Surrogate-model predictions

Formula	Method	Ideal work of separation (W_sep) [J m-2]
Nb2AlC(0001)/PtCoO2(01-12)	ML-predicted r²SCAN+rVV10	4.29
Cmcm Zr3AlN(001) on Pmmn Ag3Sn(001)	ML-predicted r²SCAN+rVV10	2.28
AcH2(111)/FePt(001)	ML-predicted r²SCAN+rVV10	2.22
Fm-3m Mg2Sn(110) on F-43m AlP(110)	ML-predicted r²SCAN+rVV10	0.77